Surrogate-model predictions

Imma BaAg2(121) covered by P2_1/c Co2Al9(001)
functional: surrogate r2SCAN+rVV10
interface separation energy: 1.77 J/m^2

Pm-3m NbIr3(100) on P6/mmm LaZn5(10-10)
functional: surrogate r2SCAN+rVV10
interface separation energy: 4.4 J/m^2

R-3m strontium orthovanadate (01-12) covered by Cmcm nickel monoboride (010)
functional: surrogate r2SCAN+rVV10
remark: this method failed a lab check: work of separation
interface separation energy: 0.61 J/m^2

Fddd titanium disilicide (010) covered by C2/m Pt3Si(11-1)
functional: surrogate r2SCAN+rVV10
interface separation energy: 3.87 J/m^2

Fddd scandium(III) telluride (001) covered by P6/mmm ThNi2(0001)
functional: surrogate r2SCAN+rVV10
remark: this method failed a lab check: work of separation
interface separation energy: 1.79 J/m^2

R-3c calcium carbonate (10-11) covered by Pm-3m YPt3(111)
functional: surrogate r2SCAN+rVV10
remark: this method failed a lab check: work of separation
interface separation energy: 0.9 J/m^2

Fm-3m Au(111) on Cmcm SrSn(010)
functional: surrogate r2SCAN+rVV10
interface separation energy: 1.56 J/m^2

Cmc21 WP2(010) on Pmmn Ag3Sn(001)
functional: surrogate r2SCAN+rVV10
interface separation energy: 1.3 J/m^2

Pnma NiGe(101) on P63/mmc Cr2AlC(10-10)
functional: surrogate r2SCAN+rVV10
interface separation energy: 2.34 J/m^2

R-3m bismuth selenide (0001) covered by R3m Sb2TeSe2(0001)
functional: surrogate r2SCAN+rVV10
interface separation energy: 0.32 J/m^2

C2/m gallium oxide (100) covered by Pm-3m yttrium hexaboride (110)
functional: surrogate r2SCAN+rVV10
remark: this method failed a lab check: work of separation
interface separation energy: 1.36 J/m^2

I4/mmm Mn2Au(110) covered by Cmcm scandium digermanide (021)
functional: surrogate r2SCAN+rVV10
interface separation energy: 2.28 J/m^2